Rough figures, taken from calculations and perturbed at random.

The entry for cubic ZnS(110) with a MgCl2(0001) overlayer records the approximate r²SCAN+rVV10 with HSE06 band edges conduction-band edge of MgCl2 above that of ZnS as 1.6 eV.
If approximate r²SCAN+rVV10 with HSE06 band edges is used for Ga2AsP(001) [zincblende (100)] with a Bi2O3(10-1) overlayer, the resulting conduction-band edge of Bi2O3 above that of Ga2AsP is about -0.38 eV.
For ScPtSb(110) with an YScO3(100) overlayer, the conduction-band edge of YScO3 above that of ScPtSb at the approximate r²SCAN+rVV10 with HSE06 band edges level of theory is 1.12 eV.
Using approximate r²SCAN+rVV10 with HSE06 band edges, we find that the conduction-band edge of MgGeP2 above that of RbSmS2 for I-42d MgGeP2(110) on R-3m RbSmS2(10-11) (remark: 4f levels left out) is 0.3 eV.
According to approximate r²SCAN+rVV10 with HSE06 band edges, the conduction-band edge of InOF above that of RbMnF3 for RbMnF3(110) with an InOF(101) overlayer equals about -3.96 eV.
With the approximate r²SCAN+rVV10 with HSE06 band edges functional, the conduction-band edge of InSb above that of AlInP2 for F-43m InSb(110) on P-4m2 AlInP2(112) [zincblende (110)] works out to -1.4 eV.
Property: conduction-band edge of Ag3PO4 above that of Zn2SnO4; system: P-43n Ag3PO4(110) on Imma Zn2SnO4(010) [spinel (110)]; approximate r²SCAN+rVV10 with HSE06 band edges value: about -0.83 eV.
Applied to R-3m CdCl2(0001) on I4/mmm Bi2O2Te(101), approximate r²SCAN+rVV10 with HSE06 band edges gives the conduction-band edge of CdCl2 above that of Bi2O2Te as about 0.31 eV.
We report the approximate r²SCAN+rVV10 with HSE06 band edges conduction-band edge of Bi12GeO20 above that of GaN for cubic GaN(100) with a Bi12GeO20(100) overlayer as about -0.28 eV.
This section concerns hexagonal ZnS(10-10) with a TlBr(100) overlayer, whose conduction-band edge of TlBr above that of ZnS in approximate r²SCAN+rVV10 with HSE06 band edges is about -1.1 eV.
According to approximate r²SCAN+rVV10 with HSE06 band edges, the conduction-band edge of SrWO4 above that of CuAlSe2 for I41/a SrWO4(112) on I-42d CuAlSe2(101) equals 0.2 eV.
